Estimates, from a fitted model

For each compound: ML-estimated band gap [electronvolts]; ML-estimated formation enthalpy [eV/atom]
NiC2O0.8S1.2N2 (space group C2/m) | 2.73, -0.07
AgHg2BS4 | 1.86, -0.28
Ba2K3SbO11 | 3.73, -1.62
Zn0.99Mn0.01S | 3.67, -1.05
HfSe0.02Te1.98 | 0.32, -0.95
CaEr2O4 | 5.50, -3.73
Cd0.3Ca0.7O | 4.14, -2.70
In0.76Ga0.24N | 1.28, -0.22
Ti2Pb3O5F4 | 3.43, -2.63
K3Nb3(AuS6)2 (space group P-62m) | 1.61, -0.93
AgCuZn0.01Hg0.99SbTe4 | 0.40, -0.13
RbBaAsS4 | 2.93, -1.22
KBiAs2S6 | 1.78, -0.44
TaSbH7.5F2.5 | 3.97, -0.66
BaTi0.52Zr0.48O3 | 3.27, -3.56
Eu2MnGe2Te5.99Si0.01O | 0.96, -1.01
RbCrO2 | 2.82, -2.09
Sr0.3Ba0.7RuO3 | 0.24, -2.06
Sr2HgWO6 | 3.09, -2.42
Ba0.85Ca0.15Ga4Se7 | 2.72, -1.06
SmDyO3 | 5.21, -3.84
Zn2Ga1.05Cu2O5.95 | 2.34, -1.55
Cs2Se (cesium selenide) | 3.26, -1.32
Ba4SbPO | 1.01, -1.66
TmScS3 | 2.17, -2.25
AlTeGaO6 | 4.36, -2.13
In(GaSe2)3 | 2.27, -0.77
GeO1.9Se0.1 | 4.19, -1.87
K2BaS4Ge | 3.79, -1.49
Rb3Y6Ag13Te15Se2 | 1.11, -0.88
Dy1.88Eu0.12WO6 (space group C2/c) | 3.91, -3.26
PbZn2O4 (space group P-1) | 2.07, -1.42